Neural-network predictions for possibly hypothetical materials

Calculations on amorphous CaZrO3 on monolayer WSe2 with ML-r2SCAN with hybrid band edges (remark: a learned potential made the glass; this method failed a lab check) yield a CBO (barrier for electrons) of 2.53 eV.